Crystal	Space group	Functional	Predicted bandgap [eV]
triclinic MoSc$_{3}$C$_{4}$	P$\bar{1}$, triclinic	ML-HSE06 hybrid DFT	0.0
monoclinic NbNp$_{3}$HfFr$_{3}$S$_{11}$	C2, monoclinic	ML-HSE06 hybrid DFT	1.1
tetragonal TiRa$_{3}$O$_{5}$	I4/mcm, tetragonal	ML-G0W0 with spin-orbit coupling	4.5
CuSb3S5	C2/m	ML-HSE06 hybrid DFT	0.8